Estimated by a model fitted to DFT

Q: What does estimated r2SCAN+rVV10 give for a film of TiSi₂(001) [Cmcm] on CdF₂(111) [Fm3̄m] (remark: this method failed a lab check: work of separation)?
A: The work of separation W_sep is 1.04 J m-2.

Task: estimate the estimated r2SCAN+rVV10 result for a film of Se(101̄0) [P3₁21] on RbLaSe₂(0001) [R3̄m].
Answer: work of separation W_sep 0.27 J m-2